In place of calculations or measurements, all entries below give a machine-learned model's estimate of what the named method would yield. Some random noise has been added.

Note that the ML-predicted HSE06 capture energy (drop in energy on adding one neutral interstitial to the neutral cluster) for the Fe_i defect held at the SeV complex in diamond-cubic Ge (Fd-3m) is 3.1 eV.
When substitutional Al on the Si site sitting between the Pd2Si film and the SiGe(110) surface (remark: an idealized interface) is treated with ML-predicted r2SCAN, the interface segregation energy is -1.09 eV.
Evaluating the best-site segregation energy for the C49-TiSi2 (C49)/Ge(111) interface with substitutional As (remark: an idealized interface) with ML-predicted r2SCAN gives -2.2 eV.
The entry for the Ti(0001)/niobium monoxide-structured NbO(110) interface with a sheet density of 8.0e14 B atoms per cm² (remark: not checked against measurements) records the ML-predicted r2SCAN work of separation as 3.87 J/m2.
ML-predicted r2SCAN | interstitial H at an interface site in the BaGe6/Si(001) stack (remark: an idealized interface) | bulk-to-interface transfer energy (dopant energy at the best interface site minus that in the semiconductor) | -1.2 eV
The ML-predicted HSE06 functional places the complex binding energy for neutral defects (> 0 is attractive) for the Si-Nb pair (Si_O–Nb_i) in alpha-alumina at 5.2 eV.
System: the N-on-Si substitution at the Si(110) face beneath a layer of ScGe (remark: an idealized interface); functional: ML-predicted r2SCAN; dopant segregation energy: -4.0 eV.
If ML-predicted r2SCAN is used for the Ni_i defect at the junction of amorphous Y0.8Sr0.2O1.4 and Si(001) (remark: an idealized interface; a learned potential made the glass), the resulting bulk-to-interface transfer energy (dopant energy at the best interface site minus that in the semiconductor) is -0.2 eV.
The ML-predicted HSE06 prediction for the stepwise interstitial binding energy of the Te3V complex in Si-I after capturing a single Pt interstitial (remark: all defects neutral) is 1.6 eV.
The entry for a substitutional Ag impurity at the La site next to a Na interstitial in rhombohedral perovskite lanthanum aluminum oxide records the ML-predicted HSE06 binding energy (positive if they attract) (between neutral defects) as about 5.92 eV.
In the ML-predicted HSE06 description of the beryllium-palladium pair (Be<sub>Si</sub>–Pd<sub>Si</sub>) in elemental silicon-I, the complex binding energy (positive if bound) for neutral pair from neutral constituents is 0.77 eV.
For a system consisting of fluorite-structured CdF2(111) coated with Pd(001), with S at 6.4 atoms per nm² at the boundary (remark: not checked against measurements), the ML-predicted r2SCAN relaxed separation work is 0.28 J/m2.
